* Ta3NbV4O20 [Pm, No. 6]: ML-r²SCAN estimated electronic band gap 2.45 eV
* Na2LaNpGeN5 [I-42d, No. 122]: ML-r²SCAN bulk modulus B0 104 GPa
* CoNbTe2 [Pm, No. 6], (010) surface: ML-r²SCAN+rVV10 surface energy per unit area 0.63 J m⁻²
* TiCr2O8 [P2/c]: ML-HSE06 estimated electronic band gap 3.06 eV